Machine-learning estimates, not calculations

Compound, Method, Remark, Work of separation [J/m²]
Im-3m Ir3Ge7(100) on Pnnm FeAs2(101), ML-predicted r²SCAN+rVV10, this method failed a lab check: work of separation, 2.2
rutile IrO₂(110)/orthorhombic MgSiN₂(100) interface, ML-predicted r²SCAN+rVV10, this method failed a lab check: work of separation, 2.57
hexagonal LaCu₂(101̄0)/β-YSF(101̄0) interface, ML-predicted r²SCAN+rVV10, this method failed a lab check: work of separation, 0.9
P-31c Ti6O(0001) on R-3m Bi3Se4(0001), ML-predicted r²SCAN+rVV10, -, 3.22
bcc K(110)/orthorhombic Ba₂ZnBi₂(010) interface, ML-predicted r²SCAN+rVV10, this method failed a lab check: work of separation, 0.38
orthorhombic Si₂CN₄(100)/cubic Tl₂PtCl₆(100) interface, ML-predicted r²SCAN+rVV10, -, 0.38
hexagonal YB₂(101̄1)/C15 NdPt₂(110) interface, ML-predicted r²SCAN+rVV10, -, 3.02
fcc Al(100)/tetragonal Cu₂ZnSnSe₄(100) interface, ML-predicted r²SCAN+rVV10, this method failed a lab check: work of separation, 1.38
F-43m BP(110) on P-43m Cu3NbS4(110), ML-predicted r²SCAN+rVV10, -, 1.07
orthorhombic Y₃Ge₅(010)/chalcopyrite CuBS₂(101) interface, ML-predicted r²SCAN+rVV10, this method failed a lab check: work of separation, 1.45
monoclinic AlNbO₄(201̄)/cubic BP(110) interface, ML-predicted r²SCAN+rVV10, -, 0.56
MoSi2-type OsAl₂(001)/tetragonal Ca₄As₂O(001) interface, ML-predicted r²SCAN+rVV10, -, 1.08